Learned estimates of DFT results for real and hypothetical materials.

At the ML-r²SCAN+rVV10 level, the HfS₂ (0001) [P3̄m1]/Ca₃WO₆ (010) [P2₁/c] interface (remark: this method failed a lab check) shows a W_sep of 0.5 J/m^2. At the ML-r²SCAN+rVV10 level, the AuSn (101̄0) [P6₃/mmc]/AlInP₂ (100) [P4̄m2] [zincblende (110)] interface (remark: this method failed a lab check) shows a W_sep of 1.0 J/m^2. According to ML-r²SCAN+rVV10, Fm-3m NaF(100) on R-3m Sb2Te3(0001) (remark: this method failed a lab check) has a W_sep of 0.2 J/m^2. According to ML-r²SCAN+rVV10, the TaMoN (001) [P4/nmm]/KLaO₂ (0001) [R3̄m] interface (remark: this method failed a lab check) has a W_sep of 0.3 J/m^2. According to ML-r²SCAN+rVV10, the ZnGeN₂ (010) [Pna2₁]/InP (100) [F4̄3m] interface (remark: this method failed a lab check) has a W_sep of 1.7 J/m^2. At the ML-r²SCAN+rVV10 level, C2/c Al2Ge2O7(100) on P42/nmc Zn3P2(001) (remark: this method failed a lab check) shows a W_sep of 0.9 J/m^2. According to ML-r²SCAN+rVV10, the CsCuO (010) [Cmcm]/ZrS₂ (0001) [P3̄m1] interface (remark: this method failed a lab check) has a W_sep of 0.5 J/m^2. At the ML-r²SCAN+rVV10 level, the CaI₂ (0001) [P3̄m1]/RhF₃ (112̄0) [R3̄c] interface (remark: this method failed a lab check) shows a W_sep of 0.4 J/m^2. At the ML-r²SCAN+rVV10 level, Pnma IrSi(011) on Cmcm Hf3AlN(001) (remark: this method failed a lab check) shows a W_sep of 3.6 J/m^2. According to ML-r²SCAN+rVV10, I-42d ZnGeP2(110) on P-6m2 WC(10-10) (remark: this method failed a lab check) has a W_sep of 2.0 J/m^2. At the ML-r²SCAN+rVV10 level, Fd-3m NdPt2(100) on P63/mmc WSe2(0001) (remark: this method failed a lab check) shows a W_sep of 1.0 J/m^2. At the ML-r²SCAN+rVV10 level, the Mg₃Nb₆O₁₁ (112̄0) [P3̄m1]/Mg₃Nb₆O₁₁ (101̄0) [P3̄m1] interface (remark: this method failed a lab check) shows a W_sep of 2.8 J/m^2. At the ML-r²SCAN+rVV10 level, the Sn (100) [I4₁/amd]/Ag (111) [Fm3̄m] interface (remark: this method failed a lab check) shows a W_sep of 1.5 J/m^2. At the ML-r²SCAN+rVV10 level, the GaS (0001) [P6₃/mmc]/Mg (0001) [P6₃/mmc] interface (remark: this method failed a lab check) shows a W_sep of 0.3 J/m^2. At the ML-r²SCAN+rVV10 level, the Mn₂Au (110) [I4/mmm]/Ag₂SO₄ (001) [Fddd] interface (remark: this method failed a lab check) shows a W_sep of 1.6 J/m^2. According to ML-r²SCAN+rVV10, R-3m B13C2(01-12) on Cmcm La3TaO7(110) (remark: this method failed a lab check) has a W_sep of 2.3 J/m^2. At the ML-r²SCAN+rVV10 level, F-43m ZnTe(100) on R-3m Y2C(0001), fit 2 (remark: this method failed a lab check) shows a W_sep of 2.1 J/m^2. According to ML-r²SCAN+rVV10, the Cs₂S (001) [Pnma]/ZrGeO₄ (001) [I4₁/a] interface, fit 3 (remark: this method failed a lab check) has a W_sep of 0.5 J/m^2. According to ML-r²SCAN+rVV10, the ZnSe (110) [F4̄3m]/SrMg₂N₂ (0001) [P3̄m1] interface (remark: this method failed a lab check) has a W_sep of 0.7 J/m^2. At the ML-r²SCAN+rVV10 level, the Nb (110) [Im3̄m]/Ir (111) [Fm3̄m] interface (remark: this method failed a lab check) shows a W_sep of 6.1 J/m^2. According to ML-r²SCAN+rVV10, the NbSe₃ (102̄) [P2₁/m]/As₂O₅ (100) [P2₁2₁2₁] interface (remark: this method failed a lab check) has a W_sep of 0.8 J/m^2. At the ML-r²SCAN+rVV10 level, the ZrPtGe (101) [Pnma]/CsPbBr₃ (010) [Pnma] interface, fit 2 (remark: this method failed a lab check) shows a W_sep of 1.3 J/m^2. At the ML-r²SCAN+rVV10 level, the ZnTe (110) [F4̄3m]/K₃Bi (0001) [P6₃/mmc] interface (remark: this method failed a lab check) shows a W_sep of 0.3 J/m^2. At the ML-r²SCAN+rVV10 level, the BP (110) [F4̄3m]/Bi₂MgO₆ (110) [P4₂/mnm] interface (remark: this method failed a lab check) shows a W_sep of 3.9 J/m^2.